Estimated by a model fitted to DFT

ML-HSE06 gives a nearest-neighbor pair of a Co interstitial and Ti substituting for Hf in monoclinic HfO2 (remark: shallow levels aren't counted) a transition level for +1/0 relative to the VBM of 3.42 eV.

ML-HSE06 gives the 1NN complex of W substituting for Zr with Si occupying one Zr site in monoclinic ZrO2 (remark: shallow levels aren't counted) a transition level above valence band (-2/-3) of 5.19 eV.